Surrogate-model predictions

At the estimated HSE06 level, Cl on C's site next to interstitial Ni in C [Fd-3m] shows an E<sub>b</sub> ((Cl<sub>C</sub>-Ni<sub>i</sub>)<sup>-</sup> from Cl<sub>C</sub><sup>-</sup> + Ni<sub>i</sub><sup>0</sup>, energy cost of separating the pair) of 3.26 eV.
At the ML-predicted r2SCAN level, tungsten diffusing interstitially in monoclinic hafnia (net charge 0) shows a migration barrier of 2.82 eV.
At the ML-estimated HSE06 level, a sodium–carbon defect pair (Na<sub>Zr</sub>–C<sub>Hf</sub>) in ordered Hf<sub>0.5</sub>Zr<sub>0.5</sub>O<sub>2</sub> [Pc] (ordered alloy phase) shows an E<sub>b</sub> ((C<sub>Hf</sub>-Na<sub>Zr</sub>)<sup>5-</sup> from C<sub>Hf</sub><sup>2-</sup> + Na<sub>Zr</sub><sup>3-</sup>, energy cost of separating the pair) of -0.14 eV.
According to ML-HSE06, a fluorine–carbon defect pair (F<sub>i</sub>–C<sub>N</sub>) in wurtzite gallium(III) nitride [P6<sub>3</sub>mc] (remark: shallow levels aren't counted) has an E(0/2+) - E<sub>VBM</sub> of 0.92 eV.
According to estimated HSE06, an oxygen–fluorine defect pair (O<sub>As</sub>–F<sub>As</sub>) in ZB gallium(III) arsenide has an E<sub>b</sub> (Fermi level in the middle of the gap, energy cost of separating the pair) of 0.91 eV.
According to surrogate HSE06, a tin–tin defect pair (Sn<sub>Si</sub>–Sn<sub>Si</sub>) in β-silicon nitride (remark: shallow levels aren't counted) has an E(2−/0) - E<sub>VBM</sub> of 4.11 eV.
According to surrogate HSE06, a lanthanum–boron defect pair (La<sub>C</sub>–B<sub>C</sub>) in 4H-silicon carbide [P6<sub>3</sub>mc] (remark: shallow levels aren't counted) has an E(2+/3+) - E<sub>VBM</sub> of 0.08 eV.
According to ML-predicted HSE06, an oxygen–rhenium defect pair (O<sub>i</sub>–Re<sub>Al</sub>) in alpha-aluminum oxide (remark: shallow levels aren't counted) has an E(3−/2−) - E<sub>VBM</sub> of 7.43 eV.
At the estimated HSE06 level, a niobium–aluminum defect pair (Nb<sub>Zn</sub>–Al<sub>Zn</sub>) in zincblende zinc sulphide [F-43m] shows an E<sub>b</sub> ((Al<sub>Zn</sub>-Nb<sub>Zn</sub>)<sup>2+</sup> from Al<sub>Zn</sub><sup>+</sup> + Nb<sub>Zn</sub><sup>+</sup>, energy cost of separating the pair) of -0.32 eV.
According to estimated r2SCAN, germanium diffusing interstitially in rhombohedral lithium tantalate (net charge +4) has a migration barrier of 2.6 eV.
At the surrogate HSE06 level, Pt migration by the interstitial mechanism in GaP [F-43m] (zinc-blende, charge 0) shows a migration barrier of 0.66 eV.
At the ML-HSE06 level, a vacancy of In next to interstitial Fe in bixbyite In2O3 [Ia-3] shows an E<sub>b</sub> ((V<sub>In</sub>-Fe<sub>i</sub>)<sup>-</sup> from V<sub>In</sub><sup>3-</sup> + Fe<sub>i</sub><sup>2+</sup>, energy cost of separating the pair) of 4.6 eV.
At the ML-predicted r2SCAN level, vacancy-mediated rhenium diffusion on the beryllium sublattice in wurtzite beryllia (singly negative) shows a migration barrier of 2.59 eV.
At the ML-estimated HSE06 level, a tantalum–chlorine defect pair (Ta<sub>Ga</sub>–Cl<sub>Sb</sub>) in gallium antimonide-I (remark: shallow levels aren't counted) shows an E<sub>CBM</sub> - E(+/2+) of 0.43 eV.
According to ML-r2SCAN, germanium diffusing interstitially in zincblende indium(III) phosphide (net charge +4) has a migration barrier of 1.92 eV.
At the ML-predicted HSE06 level, an iron–chlorine defect pair (Fe<sub>i</sub>–Cl<sub>O</sub>) in bixbyite scandia shows an E<sub>b</sub> ((Cl<sub>O</sub>-Fe<sub>i</sub>)<sup>2+</sup> from Cl<sub>O</sub><sup>+</sup> + Fe<sub>i</sub><sup>+</sup>, energy cost of separating the pair) of -0.17 eV.